Estimates for ideal, clean interfaces

Task: estimate the ML-r2SCAN+rVV10 result for the ThN(100)/CaTi2O4(001) interface.
Answer: work of separation 1.59 J/m²

Task: estimate the ML-r2SCAN+rVV10 result for P6222 TaGe2(0001) on I-42d MgGeAs2(001) (remark: this method failed a lab check: work of separation).
Answer: work of separation 1.69 J/m²

Task: estimate the ML-r2SCAN+rVV10 result for a Rh(111)/Ta-terminated ε-TaN-type TaN(0001) stack (remark: this method has passed no lab check, and failed one on pairs that react).
Answer: work of separation 6.81 J/m²

Q: What does ML-r2SCAN+rVV10 give for Cmce Ga(111) on P63/mmc V2AlC(10-10)?
A: The work of separation is 2.16 J/m².

Q: What does ML-r2SCAN+rVV10 give for the Al(111)/Rb2P3(111) interface (remark: this method failed a lab check: work of separation)?
A: The work of separation is 0.59 J/m².

Task: estimate the ML-r2SCAN+rVV10 result for P63/mmc Hf(0001) on R-3m Sr3V2O8(01-12) (remark: this method failed a lab check: work of separation).
Answer: work of separation 1.79 J/m²

Q: What does ML-r2SCAN+rVV10 give for the Al(110)/SnSe2(0001) interface (remark: this method failed a lab check: work of separation)?
A: The work of separation is 1.74 J/m².

Task: estimate the ML-r2SCAN+rVV10 result for the V2GaC(0001)/BaSiN2(010) interface (remark: this method failed a lab check: work of separation).
Answer: work of separation 0.71 J/m²